Approximate values from a learned model (not simulated directly).

With ML-r²SCAN, we obtain for the (100) surface of SrSc2S4 [Pnma, No. 62] (from the bulk band edges) an IP of 4.76 eV.
Calculations on the (001) surface of V2W3O14 [P2/c] (from the bulk band edges) with ML-HSE06 yield an IP of 9.27 eV.
Calculations on the (010) surface of Cu2HgSiSe4 [Pmn2_1, No. 31] (from the bulk band edges) with ML-HSE06 yield an IP of 5.47 eV.
Calculations on the (201) surface of Al2GeTe4 [C2/m, No. 12] (from the bulk band edges) with ML-r²SCAN yield an IP of 4.92 eV.
Calculations on the (210) surface of ordered Hg0.25Mg0.75O [P-43m, No. 215] (from the bulk band edges) with ML-HSE06 yield an IP of 6.44 eV.
With ML-HSE06, we obtain for the (010) surface of Mg2BeTe3 [Cc, No. 9] (from the bulk band edges) an IP of 6.07 eV.
Calculations on the (010) surface of Ge2OCl2 [C2/m, No. 12] (from the bulk band edges) with ML-r²SCAN+rVV10 yield an IP of 6.05 eV.
Calculations on the (110) surface of Y5Si3N9 [Cmce, No. 64] (from the bulk band edges) with ML-HSE06 yield an IP of 4.55 eV.
Calculations on the (100) surface of KTl3Zn2B4O10 [P-1] (from the bulk band edges) with ML-HSE06 yield an IP of 6.08 eV.
With ML-HSE06, we obtain for the (1-10) surface of Hf3SnO8 [P1, No. 1] (from the bulk band edges) an IP of 7.72 eV.
Calculations on the (102) surface of Mg3BeSe4 [I-42m, No. 121] (from the bulk band edges) with ML-HSE06 yield an IP of 6.75 eV.
Calculations on the (100) surface of Nd2NI3 [Pbcn, No. 60] (from the bulk band edges) with ML-r²SCAN (remark: 4f levels left out) yield an IP of 6.27 eV.